Estimates, from a fitted model

For each compound: ML-estimated highest optical phonon frequency [cm⁻¹]; ML-estimated Debye temperature θ_D [K]; ML-estimated mean atomic volume [Å³]; ML-estimated bulk modulus [gigapascals]
SnAsMo, 280 340 18.81 116
orthorhombic Sr₂AuC (#63), 500 200 25.4 47.2
Fe(ClO₃)₃, 1200 270 14.56 22.8
Nd₃GeSe₂N₃, 650 300 19.48 89
Ag3V2I9, 240 110 33.9 15.0
AlPb₂Br₇, 330 110 33.0 14.5
Rb₂CuO₂, 610 220 20.8 36.1
EuPdS₂, 300 240 20.9 66
Sr3CaSb2O9, 760 450 14.09 121
AuPO₄, 1100 230 14.07 26.8
tetragonal YBi(PO₄)₂ (#119), 1100 430 12.92 112
LiBr0.87Cl0.13, 210 270 20.5 27.5
Sr₄Sb₂O, 290 240 30.1 45.8
Zr₃NiBi₇, 200 180 25.6 75
LiSN₂, 1500 330 13.71 19.9
orthorhombic YbHAu (#62), 640 200 16.17 70